Estimated by a model fitted to DFT

compound & symmetry & case & functional & remark & result \\
\hline
3C-SiC & - & Al on the C site paired with Ge substituting for C & ML-estimated HSE06 & shallow levels aren't counted & +2/+1 level relative to the VBM 0.37 eV \\
theta-Al2O3 & C2/m & interstitial Ni atom and a vacancy on the Al sublattice on neighbouring sites & surrogate HSE06 & shallow levels aren't counted & -2/-3 ionization level above the VBM 5.82 eV \\
HfO2 & Pca21 & F_O-P_O complex & estimated HSE06 & shallow levels aren't counted & transition level above valence band (+8/+6) 1 eV \\